According to ML-DFT-r2SCAN, the dilute limit of As doping in Ru (ruthenium) (#194) has a heat of solution from its element of 0.75 eV.
At the ML-DFT-r2SCAN level, the dilute limit of Si doping in Sn (tin) (#141) shows a heat of solution from its element of 0.95 eV.
According to ML-r²SCAN+rVV10, a dilute Mg solute in C (P63/mmc) has a heat of solution from its element of 6.45 eV.
At the ML-DFT-r2SCAN level, the dilute limit of Pd doping in Ti (titanium) (#194) shows a heat of solution from its element of -0.73 eV.
According to ML-r²SCAN+rVV10, a dilute substitutional Si dopant (Si_P) in P (phosphorus) (#64) has a heat of solution from its element of 0.36 eV.
According to ML-DFT-r2SCAN, a dilute Mn solute in Ga (I4/mmm) has a heat of solution from its element of -0.15 eV.
According to ML-DFT-r2SCAN, a dilute Ba solute in Ir (Fm-3m) has a heat of solution from its element of 5.51 eV.